# Neural-network predictions for real and hypothetical materials

1. Ba$_{2}$Pd$_{6}$GaSb in R$\bar{3}$m: ML-DFT (r2SCAN) cohesive energy 4.11 eV/atom
2. Hg$_{6}$Pd$_{16}$As$_{7}$ in Fm$\bar{3}$m: ML-DFT (r2SCAN) cohesive energy 3.32 eV/atom
3. Sc$_{5}$Mn$_{4}$Pt in P4/mmm: ML-DFT (r2SCAN) cohesive energy 4.16 eV/atom
4. ZnS3 in C2: ML-r²SCAN+rVV10 cohesive energy 3.01 eV/atom
5. Mg4Ag2Au3 in C2/m: ML-DFT (r2SCAN) cohesive energy 2.94 eV/atom
6. C$_{14}$Ag$_{7}$N$_{4}$O$_{12}$Rb in P$\bar{1}$: ML-r²SCAN+rVV10 cohesive energy 5.19 eV/atom
7. ordered ZnSi$_{2}$Te$_{1.5}$S$_{4.5}$ in Immm: ML-DFT (r2SCAN) cohesive energy 3.67 eV/atom
8. Sc$_{6}$Rh$_{5}$Si in Cmmm: ML-DFT (r2SCAN) cohesive energy 5.68 eV/atom
9. AlTi$_{3}$N$_{3}$ in P4/nmm: ML-DFT (r2SCAN) cohesive energy 6.18 eV/atom
10. Sc$_{3}$AsTe$_{2}$ in C2/c: ML-DFT (r2SCAN) cohesive energy 4.66 eV/atom
11. IOSe$_{4}$ in C2/c: ML-r²SCAN+rVV10 cohesive energy 2.56 eV/atom
12. MgScMn$_{2}$Mo$_{2}$H$_{2}$ in I$\bar{4}$2m: ML-DFT (r2SCAN) cohesive energy 3.67 eV/atom
13. Cr$_{2}$Zn$_{3}$Mn in R$\bar{3}$m: ML-DFT (r2SCAN) cohesive energy 2.49 eV/atom
14. BaB3Sb3F2 in P-3: ML-DFT (r2SCAN) cohesive energy 4.58 eV/atom
15. V$_{14}$Ti$_{14}$PoO$_{76}$ in R3: ML-r²SCAN+rVV10 cohesive energy 5.97 eV/atom
16. SrMg$_{2}$SnZn in I4mm: ML-DFT (r2SCAN) cohesive energy 2.38 eV/atom